Neural-network predictions for known or invented materials (not simulated directly)

ML-r²SCANh run on Ba(BrO3)2 in #43 finished: high-frequency dielectric constant ε_∞ = 2.8
ML-HSE06 hybrid DFT run on ZnZrNb2O8 in #3 finished: high-frequency dielectric constant ε_∞ = 4.7
ML-r2SCAN meta-GGA run on KCa2BO4 in #121 finished: high-frequency dielectric constant ε_∞ = 2.9
ML-r2SCAN meta-GGA run on LiIn2PSe2 in #119 finished: r2SCAN-calculated ε_inf = 6.6
ML-r2SCAN meta-GGA run on Mg3TeSe2 in #9 finished: r2SCAN-calculated ε_inf = 4.6
ML-HSE06 hybrid DFT run on Si6B7P7H36 in #5 finished: high-frequency dielectric constant ε_∞ = 2.6
ML-HSE06 hybrid DFT run on Tl2SnS3 in #2 finished: high-frequency dielectric constant ε_∞ = 6.8
ML-r2SCAN meta-GGA run on BaLa2O4 in Pnma finished: high-frequency dielectric constant ε_∞ = 4.2
ML-r2SCAN meta-GGA run on Li3BiSe3 in R-3 finished: high-frequency dielectric constant ε_∞ = 6.8
ML-r²SCAN and r²SCAN+rVV10 run on AlSbTe3 in #160 finished: high-frequency dielectric constant ε_∞ = 17
ML-r2SCAN meta-GGA run on Na3Er2SbMoO7 in #136 finished: r2SCAN-calculated ε_inf = 5.1
ML-r2SCAN meta-GGA run on BaLuGeB2Se8 in #1 finished: r2SCAN-calculated ε_inf = 6.9